Properties predicted by machine learning for materials that may not exist.

We ran ML-r2SCAN on orthorhombic AcBaGeP7 [Pmc21] and found that its optical permittivity ε_opt is 9.5.

When orthorhombic Na2Nb5O15Y [Cmmm] is calculated with ML-HSE06, the optical permittivity ε_opt is 4.98.

We ran ML-HSE06 on rhombohedral S8Si3Te [R-3m] and found that its optical permittivity ε_opt is 7.67.

When NaYP2S6 [P-1] is calculated with ML-r2SCAN, the ion-clamped dielectric constant (r²SCAN) is 4.96.

We ran ML-r²SCAN and HSE06 on LiSr2Mn2N3 [C2/c] and found that its optical permittivity ε_opt is 6.93.

When orthorhombic Ba2CaCrO6 [Cmcm] is calculated with ML-HSE06, the optical permittivity ε_opt is 4.03.

When titanite-type AlCaFO4Si is calculated with ML-HSE06, the optical permittivity ε_opt is 2.75.

When triclinic Ag9NbSe6Te6V2 [P-1] is calculated with ML-HSE06, the optical permittivity ε_opt is 7.45.

When rhombohedral BiF6Sc [R-3m] is calculated with ML-HSE06, the optical permittivity ε_opt is 2.45.

We ran ML-r2SCAN on triclinic BiInO3 [P-1] and found that its ion-clamped dielectric constant (r²SCAN) is 5.11.

When RbBiTeS [R-3m] is calculated with ML-r2SCAN, the ion-clamped dielectric constant (r²SCAN) is 8.8.

We ran ML-r²SCANh on tetragonal BaGeO8P2Y2 [P-4m2] and found that its optical permittivity ε_opt is 3.83.

When orthorhombic BiLuO6Sc2 [Ima2] is calculated with ML-r2SCAN, the ion-clamped dielectric constant (r²SCAN) is 4.86.

When orthorhombic Cd3MgTe4 [Pmn21] is calculated with ML-HSE06, the optical permittivity ε_opt is 6.30.

When cubic BiCsKRb [F-43m] is calculated with ML-r2SCAN, the ion-clamped dielectric constant (r²SCAN) is 7.10.

We ran ML-HSE06 on monoclinic BeCs2O2 [P21/c] and found that its optical permittivity ε_opt is 2.85.

When orthorhombic Ca3O9Sc4 [Amm2] is calculated with ML-HSE06, the optical permittivity ε_opt is 3.83.

We ran ML-r²SCAN and r²SCAN+rVV10 on orthorhombic AgNO2 [Imm2] and found that its optical permittivity ε_opt is 4.03.

When Sn3SiO5 [P2/c] is calculated with ML-HSE06, the optical permittivity ε_opt is 4.87.

When hexagonal BiFr2Na [P63/mmc] is calculated with ML-HSE06, the optical permittivity ε_opt is 7.64.

We ran ML-r²SCAN and r²SCAN+rVV10 on triclinic O12S3Sn2 [P-1] and found that its optical permittivity ε_opt is 2.96.

We ran ML-r²SCAN+U and HSE06 on orthorhombic FeI3K [Pnma] and found that its optical permittivity ε_opt is 4.14.

We ran ML-HSE06 on tetragonal Ca2SnSrTe4 [I4/mmm] and found that its optical permittivity ε_opt is 9.9.

We ran ML-r²SCANh on trigonal HgO4Y2 [P-3m1] and found that its optical permittivity ε_opt is 3.92.